amorphous Ge$_{6}$Se$_{82}$Si$_{12}$ by ML-r²SCAN+rVV10 (remark: a learned potential made the glass) → density 3.87 g/cm³
amorphous In67Bi33 oxide by ML-r²SCAN+rVV10 (remark: a learned potential made the glass) → density 7.46 g/cm³
amorphous As$_{20}$Bi$_{8}$Se$_{59}$Sn$_{13}$ by ML-r²SCAN+rVV10 (remark: a learned potential made the glass) → density 5.01 g/cm³
amorphous Al$_{0.88}$Mg$_{0.12}$O$_{x}$N$_{y}$ (N/(N+O) = 0.5) by ML-r²SCAN+rVV10 (remark: a learned potential made the glass) → density 3.03 g/cm³
amorphous Zn63Ge25W8Al4 oxide by ML-r²SCAN+rVV10 (remark: a learned potential made the glass) → density 5.36 g/cm³
amorphous Sn$_{0.52}$Ta$_{0.48}$O$_{2.24}$ by ML-r²SCAN+rVV10 (remark: a learned potential made the glass) → density 7.18 g/cm³
amorphous Si$_{0.39}$B$_{0.34}$La$_{0.21}$Zr$_{0.06}$O$_{x}$N$_{y}$ (N/(N+O) = 0.4) by ML-r²SCAN+rVV10 (remark: a learned potential made the glass) → density 3.77 g/cm³
amorphous In$_{0.36}$Ga$_{0.34}$Zn$_{0.3}$O$_{1.35}$ by ML-r²SCAN+rVV10 (remark: a learned potential made the glass) → density 5.99 g/cm³
amorphous Sn$_{0.65}$Ba$_{0.35}$O$_{1.65}$ by ML-r²SCAN+rVV10 (remark: a learned potential made the glass) → density 5.94 g/cm³
amorphous HfO2-SiO2-ZrO2-Al2O3 (molar ratio 34.6:33.5:27.2:4.7) by ML-r²SCAN+rVV10 (remark: a learned potential made the glass) → density 5.53 g/cm³
amorphous Zr$_{0.64}$Si$_{0.36}$O$_{x}$N$_{y}$ (N/(N+O) = 0.05) by ML-r²SCAN+rVV10 (remark: a learned potential made the glass) → density 4.35 g/cm³
amorphous Sr41Al35Zr24 oxide by ML-r²SCAN+rVV10 (remark: a learned potential made the glass) → density 4.21 g/cm³
amorphous Zn$_{0.5}$Lu$_{0.46}$Zr$_{0.04}$O$_{1.27}$ by ML-r²SCAN+rVV10 (remark: a learned potential made the glass) → density 7.60 g/cm³
amorphous Sn$_{0.46}$In$_{0.33}$Si$_{0.21}$O$_{1.835}$ by ML-r²SCAN+rVV10 (remark: a learned potential made the glass) → density 5.81 g/cm³
amorphous In$_{0.68}$Ta$_{0.32}$O$_{1.82}$ by ML-r²SCAN+rVV10 (remark: a learned potential made the glass) → density 7.41 g/cm³
amorphous Hf45C55 by ML-r²SCAN (remark: a learned potential made the glass) → density 11.10 g/cm³
amorphous P74Ta15B11 by ML-r²SCAN (remark: a learned potential made the glass) → density 5.44 g/cm³
amorphous Si$_{0.66}$Zr$_{0.19}$La$_{0.15}$O$_{x}$N$_{y}$ (N/(N+O) = 0.22) by ML-r²SCAN+rVV10 (remark: a learned potential made the glass) → density 3.81 g/cm³
amorphous Ta$_{0.59}$Al$_{0.3}$Ti$_{0.11}$O$_{2.145}$ by ML-r²SCAN+rVV10 (remark: a learned potential made the glass) → density 6.27 g/cm³
amorphous Ga$_{0.6}$P$_{0.24}$Zr$_{0.16}$O$_{1.82}$ by ML-r²SCAN+rVV10 (remark: a learned potential made the glass) → density 4.32 g/cm³
amorphous Ti$_{0.87}$Ta$_{0.13}$O$_{2.065}$ by ML-r²SCAN+rVV10 (remark: a learned potential made the glass) → density 4.61 g/cm³
amorphous B67Na16Si12Zn5 oxide by ML-r²SCAN+rVV10 (remark: a learned potential made the glass) → density 2.22 g/cm³
amorphous La$_{0.8}$Nb$_{0.2}$O$_{1.7}$ by ML-r²SCAN+rVV10 (remark: a learned potential made the glass) → density 6.00 g/cm³
amorphous As$_{35}$Ge$_{28}$Te$_{37}$ by ML-r²SCAN+rVV10 (remark: a learned potential made the glass) → density 5.20 g/cm³
amorphous Ge$_{10}$Se$_{69}$Si$_{14}$Te$_{7}$ by ML-r²SCAN+rVV10 (remark: a learned potential made the glass) → density 3.92 g/cm³
amorphous Ti83B17 oxynitride with 31% N by ML-r²SCAN+rVV10 (remark: a learned potential made the glass) → density 3.84 g/cm³
amorphous Ga$_{16}$Ge$_{26}$Te$_{58}$ by ML-r²SCAN+rVV10 (remark: a learned potential made the glass) → density 5.37 g/cm³
amorphous Si$_{0.59}$Y$_{0.23}$Al$_{0.18}$O$_{1.795}$ by ML-r²SCAN+rVV10 (remark: a learned potential made the glass) → density 3.14 g/cm³
amorphous In$_{0.38}$Zn$_{0.23}$Sn$_{0.22}$Al$_{0.17}$O$_{1.495}$ by ML-r²SCAN+rVV10 (remark: a learned potential made the glass) → density 6.04 g/cm³
amorphous Ni66Zn34 oxide by ML-r²SCAN+rVV10 (remark: a learned potential made the glass) → density 5.64 g/cm³
amorphous Si$_{0.47}$Y$_{0.3}$Al$_{0.23}$O$_{1.735}$ by ML-r²SCAN+rVV10 (remark: a learned potential made the glass) → density 3.44 g/cm³
amorphous Ni79Sc14B7 by ML-r²SCAN (remark: a learned potential made the glass) → density 7.65 g/cm³